At the ML-r2SCAN+rVV10 level, Cs2CeIn2As4 (space group C2/m) (remark: without LO-TO splitting) shows a highest zone-center phonon frequency of 230 cm⁻¹.

According to ML-GGA-PBEsol, the (10-12) Sc2LaThN2 surface (space group #194) has a work function of 2.93 eV.

At the ML-r2SCAN+rVV10 level, the Sr–Sb exchange defect in Sr4Sb2O (space group #139) (charge: 0) shows an energy to exchange two nearby atoms of 7.57 eV.

According to ML-BEEF-vdW, on RPBE's structures, the (001) Pd6CuTe surface (space group #12) has an adsorption energy of C by BEEF-vdW of 2.11 eV.